# Output of a DFT surrogate for real and hypothetical materials (not calculations)

| crystal | space group | case | method | remark | result |
|---|---|---|---|---|---|
| PbZr2O6 | C2/m | point defect Zr_i | ML-hybrid DFT (HSE06) | further charges may be stable | donor level (+/0) above E_v 2.30 eV |
| a-Ti0.91Sc0.09O1.96 | - | - | ML-r2SCAN+rVV10 | a learned potential made the glass | mass density 3.93 g cm⁻³ |
| I41/amd TaBO4(110) on I4/mmm Hf3Te2(001) | - | - | ML-r2SCAN+rVV10 | this method failed a lab check | work of separation per unit area 0.34 J m-2 |
| rutile IrO2(101)/chalcopyrite MgGeP2(110) Schottky contact | - | - | ML-r2SCAN+rVV10 with HSE06 band edges | this method failed a lab check | Φ_Bn 1.27 eV |
| In2SiGeP6 | Pnma | (001) slab | ML-r2SCAN+rVV10 | - | VBM depth below vacuum 5.17 eV |
| Ti2Ga | I4/mcm | (110) slab | ML-DFT (r2SCAN) | - | surface energy σ 2.08 J m-2 |
| YTi9N12 | Cmmm | - | ML-DFT (r2SCAN) | - | formation energy -1.75 eV atom⁻¹ |
| amorphous silicon aluminum boron oxynitride (Al/(Si+Al+B) = 0.18, B/(Si+Al+B) = 0.07, N/(N+O) = 0.58) | - | - | ML-r2SCAN+rVV10 | a learned potential made the glass | mass density 2.82 g cm⁻³ |
| MgBi2Se4 homobilayer | - | - | ML-r2SCAN+rVV10 | this method failed a lab check | separation energy per unit area 0.285 J m-2 |
| Li2CdSnS4 | Pmn21 | Fe on Sn's site | ML-r2SCAN with HSE06 band edges | further charges may be stable | acceptor level (0/-) above E_v 1.44 eV |
| AcCu3 | R32 | (0001) slab | ML-DFT (r2SCAN) | - | workfunction 2.64 eV |
| amorphous As30Te70 | - | - | ML-r2SCAN+rVV10 | a learned potential made the glass | E-modulus 19.0 GPa |
| a-Ti0.65Zr0.22Te0.13O2 | - | - | ML-r2SCAN+rVV10 | a learned potential made the glass | E-modulus 109 GPa |
| Li2GeTeSe2 | Imm2 | - | ML-DFT (r2SCAN) | - | formation energy -0.82 eV atom⁻¹ |
| Y2Bi3Sb2N3O10 | P21/c | - | ML-hybrid DFT (HSE06) | - | estimated bandgap 2.75 eV |
| BeGa2C2 | Pmmn | - | ML-DFT (r2SCAN) | - | shear modulus 119 GPa |